Estimated by a model fitted to DFT

We ran ML-estimated r2SCAN+rVV10 on Pm-3m PrB6(111) on Pm-3m ErMg(111) and found that its interfacial work of separation is 2.3 J m-2.
We ran ML-estimated r2SCAN+rVV10 on AlP(100) deposited on Bi2S3(100) and found that its interfacial work of separation is 0.7 J m-2.
When Nb3Ge(111) deposited on Au(111) is calculated with ML-estimated r2SCAN+rVV10, the interfacial work of separation is 3.4 J m-2.
We ran ML-estimated r2SCAN+rVV10 on NiB(010) deposited on CsF(100) (remark: this method failed a lab check: work of separation) and found that its interfacial work of separation is 0.3 J m-2.
We ran ML-estimated r2SCAN+rVV10 on Ir(111) deposited on CuNbO3(021) (remark: this method failed a lab check: work of separation) and found that its interfacial work of separation is 1.5 J m-2.
When Pt2Si3(10-10) deposited on PbZrO3(100) is calculated with ML-estimated r2SCAN+rVV10 (remark: this method failed a lab check: work of separation), the interfacial work of separation is 1.2 J m-2.
When Co2FeAl(100) deposited on MnPt(001) is calculated with ML-estimated r2SCAN+rVV10, the interfacial work of separation is 5.2 J m-2.
We ran ML-estimated r2SCAN+rVV10 on PtCoO2(01-12) deposited on KZnF3(110) (remark: this method failed a lab check: work of separation) and found that its interfacial work of separation is 0.8 J m-2.